Estimates only: a machine-learned model predicted what each named method would give, and no value below is a calculation or measurement. Some random noise has been added.

Estimated incremental binding energy (separate cluster and interstitial minus the combined complex, all neutral) for one Fe atom in an interstitial position bound to the P4V cluster in Ge (Fd-3m) (ML-predicted HSE06): about 3.9 eV.
The ML-predicted r2SCAN result for the interface segregation energy of Ca on Ge(001) with a single Ta interstitial at the interface (remark: an idealized interface) is -3.43 eV.
Here the relaxed film-substrate work of separation for the Au(001)/WO3(001) (monoclinic tungsten trioxide structure) boundary decorated with C at 9.2 atoms per nm² (remark: not checked against measurements) is given by ML-predicted r2SCAN as 0.4 J/m2.
With ML-predicted r2SCAN+rVV10, the relaxed work of separation for Pt(111) on rutile-type GeO2(110) with 7.0 S atoms per square nanometre trapped beneath the film (remark: this method failed a lab check: a work of adhesion's change between two substrates) is 0.5 J/m².
We consider a complex of an extra Fe atom between lattice sites and the Au_Ge substitutional defect at nearest-neighbour separation in SiGe, ordered as zinc blende (the real alloy is random), for which the ML-predicted HSE06 binding energy (separated minus paired, all defects neutral) is 1.6 eV.
Here the separation energy per unit area (after relaxation, impurity kept on the side that minimizes the energy) for the interface between Al3Sc(111) and TiSi2(111) (C54 structure) containing 8.9e14 Cl atoms per square centimetre (remark: not checked against measurements) is given by ML-predicted r2SCAN as 0.23 J/m2.
For the vacancy-dopant cluster C4V in silicon with a single Ru interstitial attached, the ML-predicted HSE06 neutral-interstitial binding energy is 1.4 eV.
The defect-pair binding energy for SiGe, ordered as zinc blende (the real alloy is random) containing an interstitial Al atom and the Ni interstitial as nearest neighbours (remark: all defects neutral), according to ML-predicted HSE06, is about 0.4 eV.
Within the ML-predicted r2SCAN approximation, the work of separation (relaxed, with the impurity staying on whichever surface gives the lower energy) for AgMg(110) bonded to α-MoB-type MoB(112) with H at an areal density of 5.2 nm^-2 in between (remark: not checked against measurements) takes the value 1.82 J/m2.
Note on the nearest-neighbour configuration of substitutional Ca on the Ge site and In occupying one Ge site in germanium: binding energy (neutral pair relative to its separate neutral parts, positive if bound) with ML-predicted HSE06 is about 0.8 eV.
In this work, the interfacial work of separation for the Fe(110)/NaCl(110) (rock salt structure) junction incorporating an amount of Si equivalent to 2/3 ML (remark: this method failed a lab check: a work of adhesion's change between two substrates) at the ML-predicted r2SCAN+rVV10 level is 0.3 J/m2.
The work of separation (relaxed separated slabs minus the joined interface, per unit area, with the impurity on its preferred side) for an interface holding a sheet density of 8.4e14 S atoms per cm² between Sn(100) and MoSi-ended A15-type Mo3Si(001) (remark: not checked against measurements), according to ML-predicted r2SCAN, is about 0.14 J/m2.
The stepwise interstitial binding energy obtained with ML-predicted HSE06 for the Fe_i defect held at the N4V complex in silicon (remark: all defects neutral) is about 0.4 eV.
